Output of a DFT surrogate for known or invented materials (not calculations)

[ML-r²SCAN with HSE06 band edges] LiTaF6 in R-3, interstitial F (remark: further charges may be stable): donor level (+/0) above Ev = 1.44 eV